C2Mg6RaN8O4 (C2/c) by ML-r²SCAN+rVV10 => me* 1.05 m_0